Machine-learning estimates for materials that may not exist (not first-principles results):

At the ML-r2SCAN level, LiCa2Ge3 (No. 70) shows a daylight through a 10 nm film of 29.1 %.